# Output of a DFT surrogate for possibly hypothetical materials (not simulated directly)

| crystal | space group | case | functional | remark | result |
|---|---|---|---|---|---|
| monolayer HfS2 on Cd(10-10) | - | - | ML-r2SCAN+rVV10 with HSE06 band edges | this method failed a lab check | electron injection barrier 0.25 eV |
| KYS2 (0001) on a ScSb (100) substrate | - | - | ML-r2SCAN+rVV10 | this method failed a lab check | work of separation W_sep 0.26 J/m² |
| CuGa2 | Fddd | (111) surface | ML-r2SCAN | - | E_ads of CH3 (r2SCAN) 0.65 eV |
| amorphous As24Ga7S61Se8 | - | - | ML-HSE06 | a learned potential made the glass | predicted energy gap excluding band tails 2.39 eV |
| KZn2(HPO4)(PO4) | P-1 | (11-1) surface, from the bulk band edges | ML-HSE06 | - | IP 7.88 eV |
| Au3In/c-BN (110) stack | - | - | ML-r2SCAN with HSE06 band edges | this method failed a lab check | electron injection barrier 2.15 eV |
| CuNiS2 | Pmn21 | - | ML-HSE06 | - | predicted VBM–CBM gap 0.00 eV |
| C7H13ClOPdS | P-1 | - | ML-r2SCAN+rVV10 | - | m_e* 7.3 m_e |
| ScCo3PdPt2 | I-43m | (110) surface | ML-r2SCAN | - | vacuum work function 4.40 eV |
| Sc10Cu8PNCl8 | I4/mmm | (118) surface | ML-r2SCAN | - | vacuum work function 3.41 eV |
| SnO monolayer in contact with RuO2 (110) | - | - | ML-r2SCAN+rVV10 | - | unrelaxed work of separation W_sep 1.58 J/m² |
| Na2PdP2O7 | C2/c | - | ML-r2SCAN | - | m_e* 5.6 m_e |